Within ML-r2SCAN, the Ga–Zn exchange defect in Sr<sub>2</sub>Ca<sub>4</sub>La<sub>3</sub>Zn<sub>12</sub>Ga<sub>12</sub> (space group Immm) (charge: 0) is found to have a swap energy ΔE<sub>swap</sub> for two nearby atoms of -0.03 eV.
CrB<sub>4</sub>Pt<sub>3</sub> (space group Immm) was studied in ML-r2SCAN, where its estimated band gap E<sub>g</sub> equals 0.00 eV.
Within ML-r2SCAN+rVV10, CNCl2F4 (space group P21/c) is found to have an electron band mass of 16.4 mₑ.
Within ML-r2SCAN+rVV10, C8H12N6O3 (space group P-1) is found to have a shear elastic modulus of 6.9 GPa.